Machine-learning estimates, not calculations

Al on Zr's site next to B on Zr's site in m-ZrO2 was studied in ML-HSE06, where its fixed-charge binding energy for Al_Zr(-1) + B_Zr(-1) → Al_Zr–B_Zr(-2) equals 0.33 eV. Within ML-predicted HSE06, the H_i-Mn_i complex in cubic Y2O3 (remark: shallow levels aren't counted) is found to have a transition level above valence band (0/-1) of 4.24 eV. A complex of an In atom occupying a Ti site and Y in place of one Sr atom in antiferrodistortive SrTiO3 was studied in ML-HSE06, where its binding energy in the neutral charge state equals 3.01 eV. Interstitial Ga next to interstitial H in wurtzite GaN (P63mc) was studied in ML-predicted HSE06 (remark: shallow levels aren't counted), where its +4/+2 charge-state transition energy above the VBM equals 0.91 eV. Within surrogate HSE06, lithium in place of one aluminum atom paired with a vacant oxygen site in θ-Al2O3 (remark: shallow levels aren't counted) is found to have a transition level above valence band (+2/+1) of 0.18 eV. B at a site normally held by Hf as a nearest neighbour of the W-on-Hf substitution in HfO2 (Pca21) was studied in estimated HSE06, where its pair binding energy (B_Hf(+2) + W_Hf(+2) → B_Hf–W_Hf(+4)) equals 0.13 eV. Within ML-r2SCAN, interstitially diffusing O with charge 0 in MoS2 (P63/mmc) (bulk 2H) is found to have a hopping barrier for long-range diffusion of 1.36 eV. The Sr_Si-H_i complex in beta-Si3N4 (P63/m) was studied in ML-HSE06, where its association energy for Sr_Si(0) + H_i(+1) → Sr_Si–H_i(+1) equals 1.36 eV. Interstitial Mn next to interstitial N in silicon was studied in ML-HSE06, where its binding energy associated with Mn_i(+1) + N_i(-1) → Mn_i–N_i(0) equals 2.37 eV. Yttrium replacing a silicon atom beside sodium replacing a silicon atom in α-quartz SiO2 was studied in estimated HSE06 (remark: shallow levels aren't counted), where its ε(0/-1) above the valence band maximum equals 2.4 eV. Al on Sn's site next to S on O's site in rutile SnO2 (P42/mnm) was studied in surrogate HSE06, where its binding energy for E_F pinned at the conduction band's bottom equals 0.34 eV. Within surrogate HSE06, Mg substituting for Cd paired with a H atom at an interstitial site in zinc-blende CdTe is found to have a binding energy (positive if they attract) (between neutral defects) of 0.17 eV. Within surrogate HSE06, a nearest-neighbor pair of a Zn_Ga substitution and scandium substituting for zinc in InGaZnO4 (P2/m) (an ordered alloy) is found to have a binding energy (positive if they attract) (Sc_Zn(+1) + Zn_Ga(-1) → Sc_Zn–Zn_Ga(0)) of 0.43 eV. One Ti atom in place of a host Zr atom directly beside the Ge_Zr substitutional defect in Hf0.5Zr0.5O2 in hafnia's polar orthorhombic form, with Hf and Zr in alternate (001) planes was studied in ML-HSE06, where its binding energy (positive if they attract) (between neutral defects) equals 0.22 eV. The Cd_Ge–V_Ge complex with charge 0 in Ge (Fd-3m) (diamond-cubic) was studied in surrogate r2SCAN, where its migration barrier equals 1.25 eV. B on Sn's site next to P on Sn's site in α-SnO (P4/nmm) was studied in surrogate HSE06 (remark: shallow levels aren't counted), where its ε(+2/+1) above the valence band maximum equals 0.26 eV.